Estimated by a model fitted to DFT

ZnTe in F-43m, interstitial Al diffusion, zinc-blende, charge +1 by surrogate HSE06 → activation energy for migration 1.01 eV
HfO2 in P21/c, vacancy-mediated I diffusion, monoclinic, on O's site, paired with a vacancy of O, charge +3 by surrogate HSE06 → diffusion barrier 2.66 eV
4H-SiC, diffusing Ru interstitials in the +4 charge state by estimated HSE06 → rate-limiting migration barrier 3.26 eV
AlAs, interstitial Zn atoms with charge +2, zinc-blende by estimated r2SCAN → hopping barrier for long-range diffusion 0.52 eV